Rough figures, taken from calculations and perturbed at random.

In approximate r2SCAN, the lowest total energy found for defects 3.97 Å apart minus that of the nearest pair in the +1 charge state associated with N on O's site next to a vacancy of O in anatase TiO2 (I41/amd) (remark: N_O–v_O(+1) is lower with its parts further apart; a level of N_O–v_O may be missing) is 0.0 eV.
For reference, the approximate HSE06 metastable acceptor ionization energy (0/-1) for Cuᵢ-Hf_Si in α-quartz SiO₂ (remark: the host may rearrange around Hf_Si–Cu_i(-1)) is 4.86 eV.
Approximate HSE06 puts the trap depth Ec − Et (0/-1) for V_O-Nb_Hf in monoclinic HfO₂ at about 1.66 eV.
The approximate r2SCAN result for the relative energy when substituting for In in the 8th In₀.₅Ga₀.₅P atomic layer (main interface site = 0) of Si replacing Al, Ga or In at the interface of In₀.₅Al₀.₅P grown on (001) In₀.₅Ga₀.₅P (1.55×10¹⁴ per cm²) is about -0.1 eV.
With approximate HSE06, the metastable trap level Et − Ev (-1/-2) for Sr_Hf-Sc_Hf in monoclinic HfO₂ (P2₁/c) (remark: the host may rearrange around Sc_Hf–Sr_Hf(-1)) is 1.92 eV.
According to approximate r2SCAN, the unrelaxed W_sep for the Ti₃Nb/a-SiO₂ interface (remark: a learned potential made the glass) equals 3.69 J m⁻².
For Si in place of Ge at the interface of GaAs on Ge(110) (1.46×10¹⁴ per cm²), the energy for Ge-site substitution in the second atomic layer of Ge with respect to the main interfacial site at the approximate HSE06 level of theory is 0.03 eV.
For the upper limit of the migration energy within the (0 1 0) plane for C migration by the interstitial mechanism in HfO2 (Pca21, polar orthorhombic, charge +4), the approximate r2SCAN value is about 1.63 eV.
Method: approximate r2SCAN; property: ΔG_seg at grain boundaries; structure: the Te impurity in Pd at T = 700 K; value: about -0.34 eV.
For Si_Al-Hf_Al in wurtzite AlN, the pairing energy for neutral pair from neutral constituents (> 0 is attractive) expected from approximate HSE06 is 0.61 eV.
